Neural-network predictions for real and hypothetical materials (not calculations).

ML-r2SCAN+rVV10 predicts that non-crystalline In–Se (26 at.% In and 74 at.% Se) (remark: a learned potential made the glass) has a ρ of 5.11 g/cm^3.
ML-r²SCAN predicts that a-Ti–Y–La (70 at.% Ti, 18 at.% Y and 12 at.% La) (remark: a learned potential made the glass) has a ρ of 4.87 g/cm^3.
ML-r2SCAN+rVV10 predicts that non-crystalline La-Bi-O (cation ratio La:Bi = 82:18) (remark: a learned potential made the glass) has a ρ of 6.62 g/cm^3.
ML-r2SCAN+rVV10 gives amorphous Si71B19Li10 oxide (remark: a learned potential made the glass) a ρ of 2.17 g/cm^3.
ML-r2SCAN+rVV10 gives non-crystalline indium silicon oxide (Si/(In+Si) = 0.03) (remark: a learned potential made the glass) a ρ of 6.77 g/cm^3.
ML-r2SCAN+rVV10 predicts that amorphous Ga48In28Ge16Bi8 oxide (remark: a learned potential made the glass) has a ρ of 5.87 g/cm^3.
ML-r2SCAN+rVV10 predicts that non-crystalline Ge–Sb–Te–Se (29 at.% Ge, 25 at.% Sb, 31 at.% Te and 15 at.% Se) (remark: a learned potential made the glass) has a ρ of 5.52 g/cm^3.
ML-r2SCAN+rVV10 gives non-crystalline HfSiLuON (22.2 at.% Hf, 8.5 at.% Si, 4.6 at.% Lu, 57.6 at.% O and 7.1 at.% N) (remark: a learned potential made the glass) a ρ of 7.91 g/cm^3.
ML-r²SCAN predicts that amorphous Co59B16Ti9Zr16 (remark: a learned potential made the glass) has a ρ of 7.60 g/cm^3.
ML-r2SCAN+rVV10 gives non-crystalline germanium lutetium oxide (Lu/(Ge+Lu) = 0.18) (remark: a learned potential made the glass) a ρ of 4.88 g/cm^3.
ML-r2SCAN+rVV10 predicts that non-crystalline Ga–Ge–Te (36 at.% Ga, 41 at.% Ge and 23 at.% Te) (remark: a learned potential made the glass) has a ρ of 5.39 g/cm^3.
ML-r2SCAN+rVV10 predicts that non-crystalline SiMgON (31.7 at.% Si, 3.9 at.% Mg, 58.6 at.% O and 5.8 at.% N) (remark: a learned potential made the glass) has a ρ of 2.40 g/cm^3.
ML-r2SCAN+rVV10 predicts that non-crystalline SiAlON (37.3 at.% Si, 4.6 at.% Al, 11 at.% O and 47 at.% N) (remark: a learned potential made the glass) has a ρ of 2.98 g/cm^3.
ML-r2SCAN+rVV10 gives amorphous Hf82Si11Cu7 oxide (remark: a learned potential made the glass) a ρ of 8.57 g/cm^3.
ML-r²SCAN gives a-Al–Ta–Ni (60 at.% Al, 31 at.% Ta and 9 at.% Ni) (remark: a learned potential made the glass) a ρ of 8.20 g/cm^3.
ML-r2SCAN+rVV10 gives amorphous Ge24Si11Te61Se4 (remark: a learned potential made the glass) a ρ of 4.98 g/cm^3.
ML-r2SCAN+rVV10 predicts that non-crystalline lanthanum zirconium tantalum oxide (Zr/(La+Zr+Ta) = 0.33, Ta/(La+Zr+Ta) = 0.31) (remark: a learned potential made the glass) has a ρ of 6.66 g/cm^3.
ML-r2SCAN+rVV10 predicts that non-crystalline zinc gallium silicon oxide (Ga/(Zn+Ga+Si) = 0.27, Si/(Zn+Ga+Si) = 0.06) (remark: a learned potential made the glass) has a ρ of 5.16 g/cm^3.
ML-r2SCAN+rVV10 predicts that amorphous Mg93La7 oxide (remark: a learned potential made the glass) has a ρ of 3.32 g/cm^3.
ML-r2SCAN+rVV10 gives non-crystalline lanthanum hafnium aluminum oxide (Hf/(La+Hf+Al) = 0.28, Al/(La+Hf+Al) = 0.05) (remark: a learned potential made the glass) a ρ of 6.95 g/cm^3.
ML-r²SCAN predicts that a-Ta–Cu–Zr (44 at.% Ta, 38 at.% Cu and 18 at.% Zr) (remark: a learned potential made the glass) has a ρ of 11.93 g/cm^3.
ML-r²SCAN gives a-Fe–Nb–Ge–B (64 at.% Fe, 5 at.% Nb, 7 at.% Ge and 24 at.% B) (remark: a learned potential made the glass) a ρ of 7.40 g/cm^3.
ML-r2SCAN+rVV10 gives non-crystalline hafnium magnesium oxide (Mg/(Hf+Mg) = 0.13) (remark: a learned potential made the glass) a ρ of 8.99 g/cm^3.
ML-r2SCAN+rVV10 predicts that non-crystalline Si–Sb–Se (15 at.% Si, 21 at.% Sb and 64 at.% Se) (remark: a learned potential made the glass) has a ρ of 4.31 g/cm^3.
ML-r2SCAN+rVV10 predicts that amorphous Si61Al21Sr13B5 oxide (remark: a learned potential made the glass) has a ρ of 2.66 g/cm^3.
ML-r2SCAN+rVV10 predicts that non-crystalline tin zinc silicon gallium oxide (Zn/(Sn+Zn+Si+Ga) = 0.23, Si/(Sn+Zn+Si+Ga) = 0.21, Ga/(Sn+Zn+Si+Ga) = 0.12) (remark: a learned potential made the glass) has a ρ of 5.33 g/cm^3.
ML-r2SCAN+rVV10 predicts that non-crystalline silicon lithium aluminum oxide (Li/(Si+Li+Al) = 0.07, Al/(Si+Li+Al) = 0.06) (remark: a learned potential made the glass) has a ρ of 2.25 g/cm^3.
ML-r2SCAN+rVV10 gives non-crystalline In-doped ZnO (19 cation % In) (remark: a learned potential made the glass) a ρ of 5.87 g/cm^3.
ML-r2SCAN+rVV10 predicts that non-crystalline indium hafnium yttrium oxide (Hf/(In+Hf+Y) = 0.33, Y/(In+Hf+Y) = 0.24) (remark: a learned potential made the glass) has a ρ of 7.35 g/cm^3.
ML-r2SCAN+rVV10 predicts that amorphous Zr44Hf42Y9Si5 oxide (remark: a learned potential made the glass) has a ρ of 7.02 g/cm^3.
ML-r2SCAN+rVV10 predicts that amorphous P12Ga88 (remark: a learned potential made the glass) has a ρ of 5.48 g/cm^3.
ML-r2SCAN+rVV10 gives non-crystalline tin germanium zinc indium oxide (Ge/(Sn+Ge+Zn+In) = 0.28, Zn/(Sn+Ge+Zn+In) = 0.22, In/(Sn+Ge+Zn+In) = 0.06) (remark: a learned potential made the glass) a ρ of 5.83 g/cm^3.